Estimated by a model fitted to DFT

| formula | symmetry | case | method | result |
|---|---|---|---|---|
| polar orthorhombic HfO2 | Pca21 | Ti substituting for Hf paired with a Na atom at an interstitial site | surrogate HSE06 | pair binding energy at total charge +1 0.35 eV |
| wurtzite ZnO | P63mc | F-on-O substitution paired with one O atom in an interstitial position at nearest-neighbour distance | surrogate HSE06 | binding energy in the neutral charge state 0.17 eV |
| silicon | - | Bi_Si-Mn_i pair | ML-predicted HSE06 | binding energy (positive if they attract) (between neutral defects) 0.44 eV |
| zinc-blende CdTe | - | Mn_Cd-H_i complex | ML-estimated HSE06 | binding energy associated with Mn_Cd(-1) + H_i(+1) → Mn_Cd–H_i(0) 0.88 eV |
| α-Al2O3 | - | B on Al's site next to Y on Al's site | ML-estimated HSE06 | binding energy of the pair in charge state +1 0.67 eV |
| ZrSiO4 | I41/amd | complex of Be on the Zr site and substitutional Re on the Zr sublattice | surrogate HSE06 | pair binding energy (Be_Zr(-1) + Re_Zr(+3) → Be_Zr–Re_Zr(+2)) 1.04 eV |
| bulk 2H-MoS2 | - | nearest-neighbor pair of a manganese interstitial and a F_i interstitial | estimated HSE06 | neutral-state association energy 1.85 eV |
| β-Ga2O3 | - | nearest-neighbor pair of C replacing an O atom and C replacing a Ga atom | estimated HSE06 | neutral complex dissociation energy 3.08 eV |
| zinc-blende SiGe | - | nearest-neighbour pair of substitutional Sc on the Ge site and the C_i defect, an ordered alloy | surrogate HSE06 | binding energy associated with Sc_Ge(-1) + C_i(+1) + h⁺ → Sc_Ge–C_i(+1) 1.08 eV |
| bixbyite Sc2O3 | - | P on O's site next to interstitial K | ML-estimated HSE06 | binding energy (positive if they attract) (P_O(+3) + K_i(+1) → P_O–K_i(+4)) -0.33 eV |
| InGaZnO4 | P2/m | missing O atom beside Sc at a Zn site, an ordered alloy | surrogate HSE06 | association energy for Sc_Zn(+1) + v_O(+2) → Sc_Zn–v_O(+3) -0.82 eV |
| Hf0.5Zr0.5O2 in hafnia's polar orthorhombic form, with Hf and Zr in alternate (001) planes | - | As atom occupying a Zr site next to a F_O substitution | ML-predicted HSE06 | binding energy when E_F lies at the host's own trapped hole's level 0.12 eV |
| α-quartz SiO2 | P3221 | complex of N substituting for O and the Y_Si substitutional defect at nearest-neighbour separation | estimated HSE06 | pair binding energy (N_O(0) + Y_Si(-1) → N_O–Y_Si(-1)) 0.08 eV |
| bixbyite In2O3 | - | C_i defect as a nearest neighbour of S occupying one O site | estimated HSE06 | pair binding energy at total charge +2 0.19 eV |
| 3C-SiC | F-43m | one N atom in place of a host C atom with substitutional O on the Si site as its nearest neighbour | estimated HSE06 | binding energy for E_F pinned at the conduction band's bottom 1.28 eV |
| C-type Y2O3 | - | Zn on the Y site next to interstitial Na | ML-HSE06 | binding energy for Zn_Y(+1) + Na_i(+1) → Zn_Y–Na_i(+2) 0.38 eV |
| diamond | - | Pd in place of one C atom beside substitutional Cl on the C sublattice | surrogate HSE06 | fixed-charge binding energy for Cl_C(-1) + Pd_C(-2) → Cl_C–Pd_C(-3) 3.63 eV |
| Cu2O | Pn-3m | Be_Cu-Be_Cu pair | estimated HSE06 | binding energy when E_F lies at mid-gap -0.18 eV |
| α-Ge | - | interstitial Mn atom immediately neighbouring Ga at a site normally held by Ge | ML-predicted HSE06 | binding energy (positive if they attract) (Ga_Ge(-1) + Mn_i(+1) → Ga_Ge–Mn_i(0)) 0.54 eV |
| MgO | Fm-3m | C at a site normally held by O as a nearest neighbour of the Al_Mg substitutional defect | ML-HSE06 | energy gain upon Al_Mg(+1) + C_O(-1) → Al_Mg–C_O(0) 1.09 eV |
| zinc-blende InP | - | C_P-F_i complex | surrogate HSE06 | binding energy of the complex formed via C_P(-1) + F_i(+1) → C_P–F_i(0) 1.06 eV |
| zinc-blende GaP | F-43m | molybdenum replacing a gallium atom next to selenium replacing a phosphorus atom | ML-estimated HSE06 | pair binding energy at total charge 0 0.82 eV |
| bulk 2H-WS2 | - | Li at an interstitial site next to Cl at a site normally held by S | ML-predicted HSE06 | binding energy (Fermi level at the valence band's top) -0.5 eV |
| wurtzite AlN | - | Hf_Al substitutional defect with a single Fe atom replacing Al as its nearest neighbour | estimated HSE06 | fixed-charge binding energy (q = +1) 0.09 eV |
| hexagonal GaN | - | Li_Ga-N_i complex | surrogate HSE06 | binding energy of the complex formed via Li_Ga(0) + N_i(+1) → Li_Ga–N_i(+1) 3.47 eV |
| anatase TiO2 | I41/amd | V_O-C_i complex | ML-predicted HSE06 | binding energy (positive if they attract) (v_O(+2) + C_i(+4) → v_O–C_i(+6)) -0.52 eV |
| wurtzite BeO | - | Be atom occupying an O site next to Se on the O site | ML-estimated HSE06 | energy lowering upon pairing, Be_O(-4) + Se_O(0) → Be_O–Se_O(-4) 1.28 eV |
| zinc-blende GaAs | F-43m | Al on Ga's site next to P on Ga's site | ML-HSE06 | E_B (neutral) 0.11 eV |
| tetragonal rutile SnO2 | - | Hf_Sn-V_Sn pair | ML-estimated HSE06 | binding energy (positive if they attract) (between neutral defects) 1.06 eV |
| CaF2 | Fm-3m | Mg on Ca's site next to interstitial Cl | surrogate HSE06 | binding energy for E_F pinned at the conduction band's bottom 0.35 eV |
| monoclinic ZrO2 | P21/c | Ga_Zr substitutional defect directly beside a single In atom replacing Zr | ML-estimated HSE06 | binding energy when E_F lies at mid-gap -0.02 eV |
| hexagonal BN | - | Si_N substitutional defect paired with Nb on the B sublattice at nearest-neighbour distance | ML-predicted HSE06 | binding energy of the +1 complex 3.33 eV |